Estimates, from a fitted model

ML-estimated high-frequency permittivity
Zr2P2C3N9: 4.42
WBiAgS4: 10.7
CdGeZn3As2Se10: 7.3
Br6CsCuRb3: 2.85
PdCl4 (palladium(IV) chloride) (space group P2/c, no. 13): 5.3
GeNb4O8 (space group F-43m): 8.9
AlP0.3As0.7: 7.9
GeMgP2: 8.2
MgNa2F4: 1.74
Ni2BiLiO4: 5.1
KBSe2 (space group I-42d, no. 122): 4.03
SnRb2MgS4: 3.83
Ag15ReCaCs3Se12: 7.6
Sm2Se3S12 (space group P2_1/c, no. 14): 6.1
CaSbO3: 4.34
LuTaS4: 7.5